# Neural-network predictions for real and hypothetical materials (not simulated directly)

CdGeAsP (space group Cc) | ML-GW (G₀W₀@r²SCAN) | estimated energy gap: 1.06 eV
CeF6K3 (space group Fm-3m, No. 225) | ML-HSE06 | estimated energy gap: 3.13 eV
Ba11Sb4Se5 (space group Cc, No. 9) | ML-HSE06 | estimated energy gap: 1.63 eV
As4Ga3Na9Sb2 (space group Ibam, No. 72) | ML-HSE06 | estimated energy gap: 1.16 eV
RuCO3 (space group P21/m) | ML-HSE06+D3 | estimated energy gap: 2.55 eV
NaCaAs (space group F-43m) | ML-HSE06 | estimated energy gap: 2.24 eV
CrO (chromium(II) oxide) (space group Pmmn, No. 59) | ML-HSE06 | estimated energy gap: 2.78 eV
CsSm2CuSe4 (space group Cmcm) | ML-HSE06 (remark: 4f levels left out) | estimated energy gap: 1.63 eV
Y2Cr2O7 (space group C2/m) | ML-HSE06 | estimated energy gap: 3.19 eV
CLuSi2Y3 (space group Immm, No. 71) | ML-HSE06 | estimated energy gap: 0.00 eV
Ag2FeGeSSe3 (space group Cm, No. 8) | ML-HSE06 | estimated energy gap: 1.39 eV
In2NiO4 (space group Ima2, No. 46) | ML-HSE06 | estimated energy gap: 1.66 eV
Al2InN6TaZn2 (space group P-1, No. 2) | ML-evGW0 | estimated energy gap: 3.71 eV
Ba2O2S2Sn (space group I4/mmm, No. 139) | ML-HSE06 | estimated energy gap: 1.68 eV
Bi3InSe8Sr2 (space group Fddd, No. 70) | ML-HSE06 | estimated energy gap: 1.19 eV
ClLiOSSr2 (space group P-1, No. 2) | ML-HSE06 | estimated energy gap: 4.49 eV
Cs4O17P3PuSnSr3 (space group Pmmn, No. 59) | ML-HSE06 | estimated energy gap: 3.27 eV
Ag2BrCo2IN2O6 (space group C2/c, No. 15) | ML-HSE06 | estimated energy gap: 2.85 eV
CaIn2Te4 (space group P2/m, No. 10) | ML-HSE06 | estimated energy gap: 1.17 eV
Ta7NbV4Te8Se16 (space group P3m1) | ML-HSE06 | estimated energy gap: 0.00 eV
AgCu2O6Sr3 (space group P-3m1, No. 164) | ML-HSE06 | estimated energy gap: 0.00 eV
Cl2Ge4HNO2 (space group P2_1/c, No. 14) | ML-HSE06 | estimated energy gap: 3.18 eV
V4Si6Te15 (space group P31c) | ML-HSE06 | estimated energy gap: 0.82 eV
Sr3SiAs4 (space group Pnma) | ML-GW (G₀W₀@r²SCAN) | estimated energy gap: 1.78 eV
Be3CaMg8Te12 (space group P1, No. 1) | ML-DD-r²SCANH with spin-orbit coupling | estimated energy gap: 3.61 eV
Ba2GeO4 (space group Pnma) | ML-HSE06 | estimated energy gap: 5.85 eV
ZrP2O7 (space group P21/c) | ML-HSE06 | estimated energy gap: 6.56 eV
Cu2Rb2SrTe4 (space group Ibam, No. 72) | ML-HSE06 | estimated energy gap: 0.00 eV
AlInKPTe2 (space group P31m, No. 157) | ML-evGW0 | estimated energy gap: 2.21 eV
Ga3Ni2Rh4Ru2Y2 (space group P-1, No. 2) | ML-HSE06 | estimated energy gap: 0.00 eV
EuO7Si2Y (space group C2, No. 5) | ML-HSE06 | estimated energy gap: 3.39 eV
ScAl2GaO6 (space group Pnn2) | ML-HSE06 | estimated energy gap: 6.07 eV